Estimates for ideal, clean interfaces

| Crystal | Theory | Ideal work of separation (W_sep) [J m-2] |
|---|---|---|
| hexagonal Ti2GaC(10-10) with a cubic HfW2(110) overlayer | ML-estimated r2SCAN+rVV10 | 3.81 |